Surrogate-model predictions for materials that may not exist.

## Pa$_{3}$Ce$_{2}$SiC$_{4}$(001) surface (P222)
ML-r2SCAN+rVV10 results
surface energy: 1.49 J/m²